Output of a DFT surrogate

Task: estimate the ML-DFT (r2SCAN) result for NaBi3O4Br2 [C2/m].
Answer: elastic shear modulus 20.7 GPa

Q: What does ML-DFT (r2SCAN) give for TiTaW4 [Cmmm]?
A: The elastic shear modulus is 107 GPa.

Task: estimate the ML-DFT (r2SCAN) result for Ba2RaPt3F18 [P4/ncc].
Answer: elastic shear modulus 17.8 GPa

Q: What does ML-DFT (r2SCAN) give for MgGe2 [I4_1/amd, #141]?
A: The elastic shear modulus is 21.2 GPa.

Task: estimate the ML-DFT (r2SCAN) result for HoHfGe [P4/nmm, #129].
Answer: elastic shear modulus 55 GPa

Q: What does ML-DFT (r2SCAN) give for Y5ScRh6 [Cmmm, #65]?
A: The elastic shear modulus is 37.7 GPa.

Task: estimate the ML-DFT (r2SCAN) result for sodium bis(oxalate)borate (NaBC4O8) [Pnma, #62].
Answer: elastic shear modulus 10.2 GPa

Q: What does ML-DFT (r2SCAN) give for ScRhAl [F-43m]?
A: The elastic shear modulus is 25.2 GPa.